Source of all values: a machine-learned model estimating the named method's output, not calculations or measurements. Some random noise has been added.

The short answer is that the ML-predicted HSE06 binding energy (positive if they attract) (between neutral defects) for O at a substitutional site complexed with a Ni interstitial defect in Si is 1.73 eV.
Within ML-predicted HSE06, the pair binding energy for neutral defects (positive if bound) for La on Ga's site next to Sn on Ga's site in zinc-blende GaAs (F-43m) comes to about 0.4 eV.
The energy of segregation (dopant at the optimal interface site minus dopant in the semiconductor) that ML-predicted r²SCAN assigns to substitutional carbon on the Si site at the Si(001) face beneath a layer of VGe2 (remark: an idealized interface) is -0.96 eV.
According to ML-predicted HSE06, the Eb (energy cost of separating the pair) for neutral defects for a hydrogen–zirconium defect pair (H_O–Zr_i) in MgO equals about 3.9 eV.
Our ML-predicted r²SCAN+rVV10 estimate of the film-substrate work of separation (including relaxation, with the impurity remaining on the surface where it is more stable) for a layer of Ru(0001) on a substrate of ZrO2(-111) (baddeleyite structure) with 4.5 atoms/nm² of chromium sandwiched between them (remark: this method failed a lab check: a work of adhesion's change between two substrates) is 1.8 J m⁻².
As for an interstitial lithium atom at the interface of Cu (fcc) on SiGe(110) (remark: an idealized interface), the bulk-to-interface transfer energy (dopant energy at the best interface site minus that in the semiconductor) with ML-predicted r²SCAN comes out at -1.1 eV.
The interfacial work of separation (both surfaces relaxed, impurity retained by the one that binds it more strongly) for W(110) in contact with CaZrO3(001) (orthorhombic perovskite structure) across an interface containing carbon at a dose of 5.4e14 cm^-2 (remark: this method failed a lab check: a work of adhesion's change between two substrates), according to ML-predicted r²SCAN+rVV10, is 1.81 J m⁻².
For the binding energy of the complex for neutral defects (positive if bound) for Cl on O's site next to interstitial Nb in rutile TiO2 (P42/mnm), the ML-predicted HSE06 value is about -0.7 eV.
What does ML-predicted HSE06 give for the Eb for neutral pair from neutral constituents (positive = bound) of the Cl–H complex (Cl_As–H_As) in zinc-blende AlAs (F4̄3m, #216)? 1.8 eV.
For the Ta_i defect at the interface that Si(111) forms with Mg (remark: an idealized interface), ML-predicted r²SCAN gives the minimum segregation energy (interface minus semiconductor interior, at the most favourable site) as -1.0 eV.
We report the ML-predicted r²SCAN segregation energy (final minus initial energy as the dopant leaves the semiconductor interior for the best interface site) for the HfNi2Si2/Si(111) interface with magnesium occupying one Si site (remark: an idealized interface) as -2.19 eV.
For the relaxed separation work (lower of the values for leaving the impurity on the film or on the substrate) of Pt(111) deposited over 2.6 atoms/nm² of boron on ZrO2(001) (tetragonal zirconia structure) (remark: not checked against measurements), ML-predicted r²SCAN yields 1.0 J m⁻².
Note that the ML-predicted HSE06 sequential binding energy (energy with which the preformed neutral cluster holds one further neutral interstitial) for the Fe_i defect attached to a vacancy whose nearest neighbours include four Sb in diamond-cubic germanium is 2.1 eV.
In this work, the separation energy per unit area (after relaxation, impurity kept on the side that minimizes the energy) for Tl(0001)/MoSi2(101) (molybdenum disilicide structure) with nitrogen at 4.2 atoms per nm² between film and substrate (remark: not checked against measurements) at the ML-predicted r²SCAN level is 0.9 J m⁻².
If you need the pair binding energy (neutral pair from neutral constituents, energy released on pairing) for a substitutional Zr impurity at the Ge site paired with a substitutional Cd impurity at the Si site in zinc-blende Si0.5Ge0.5 (F-43m, long-range-ordered alloy), ML-predicted HSE06 gives 0.8 eV.
ML-predicted r²SCAN segregation energy (final minus initial energy as the dopant leaves the semiconductor interior for the best interface site) for gold at an interstitial site at the interface that SiGe(110) forms with ZrGe2 (remark: an idealized interface): -2.6 eV.
Density functional theory with ML-predicted r²SCAN+rVV10 puts the separation energy per unit area (after relaxation, impurity kept on the side that minimizes the energy) for Pt(001) deposited over boron at a coverage of 0.20 ML on NaTaO3(120) (orthorhombic perovskite structure) (remark: this method failed a lab check: a work of adhesion's change between two substrates) at 1.2 J m⁻².
The predicted association energy (neutral defects, positive means attraction) for a calcium–hafnium defect pair (Ca_Ge–Hf_Ge) in zinc-blende Si0.5Ge0.5 (an ordered alloy), using ML-predicted HSE06, is 1.2 eV.
